Ag2PbSiS4(101) [I-42m] / ML-r2SCAN meta-GGA / surface energy 0.27 J/m2
VTi2N2(105) [Immm] / ML-r2SCAN meta-GGA / surface energy 1.95 J/m2
Ba3ZnRuIrO9 [P21], (20-1) surface / ML-r2SCAN meta-GGA / surface energy 0.78 J/m2
Ni5IrZn4 [P4/mmm], (112) surface / ML-r2SCAN meta-GGA / surface energy 1.84 J/m2
TlSi2O4(11-20) [R-3m] / ML-r2SCAN meta-GGA / surface energy 0.66 J/m2
Ag2HgTiS4(010) [Pmn21] / ML-r2SCAN+rVV10 / surface energy 0.32 J/m2
PbZrS3(100) [Pnma] / ML-r2SCAN meta-GGA / surface energy 0.27 J/m2
Sc6YBr10(001) [P-1] / ML-r2SCAN+rVV10 / surface energy 0.16 J/m2